ML-r²SCAN predicts that Zr3NbIn5N5 (P-3m1) has a Debye temperature of 361 K.

ML-r²SCAN gives monoclinic Y3InNi2Ag6Pd (No. 8) a Debye temperature of 236 K.

ML-r²SCAN predicts that tetragonal Sc4HfMo (No. 123) has a Debye temperature of 298 K.

ML-r²SCAN gives orthorhombic BaPdSe2 (No. 63) a Debye temperature of 194 K.

ML-r2SCAN+rVV10 predicts that rhombohedral Si2Ru2Se2S3O3 (No. 146) has a Debye temperature of 331 K.

ML-r²SCAN predicts that hexagonal Nb2Ir3Al (No. 194) has a Debye temperature of 382 K.

ML-r²SCAN predicts that tetragonal LaCu4Al6 (No. 121) has a Debye temperature of 444 K.

ML-r²SCAN gives BaAu2Ga (Cmcm) a Debye temperature of 150 K.

ML-r²SCAN gives rhombohedral Mg14Ga7AgPd3Au6 (No. 166) a Debye temperature of 263 K.

ML-r2SCAN+U gives cubic Cu2Sn3O8 (No. 198) a Debye temperature of 438 K.

ML-r2SCAN+rVV10 gives Ni2RhIr2 (C2/m) a Debye temperature of 433 K.

ML-r²SCAN gives monoclinic Y8Fe2N (No. 12) a Debye temperature of 263 K.

ML-r2SCAN+rVV10 predicts that monoclinic Ra3In2Bi4 (No. 12) has a Debye temperature of 122 K.

ML-r2SCAN+rVV10 predicts that hexagonal Ta6MnMoSe8S8 (No. 187) has a Debye temperature of 243 K.

ML-r²SCAN predicts that trigonal LaSr4Mg (No. 156) has a Debye temperature of 151 K.

ML-r²SCAN gives CuIn5 (Cmmm) a Debye temperature of 123 K.

ML-r2SCAN+U gives tetragonal LiCuPO4 (No. 75) a Debye temperature of 499 K.

ML-r²SCAN predicts that trigonal La7In4NiAu6 (No. 156) has a Debye temperature of 172 K.

ML-r2SCAN+U gives triclinic ReSeF6 (No. 2) a Debye temperature of 203 K.

ML-r²SCAN gives Zr6AuSn (Pm-3) a Debye temperature of 327 K.

ML-r²SCAN predicts that monoclinic Rb17P5O16 (No. 8) has a Debye temperature of 200 K.

ML-r²SCAN predicts that monoclinic Na2CeP2 (No. 12) has a Debye temperature of 308 K.

ML-r2SCAN+U predicts that trigonal SrTlCrF6 (No. 156) has a Debye temperature of 234 K.

ML-r²SCAN gives Mg16Zn7CuNi40B16 (P4/mbm) a Debye temperature of 517 K.